ML estimates for known or invented materials:

ZrTi2Ru3 [P4/mmm], (201) facet by ML-r²SCAN -> workfunction 3.71 eV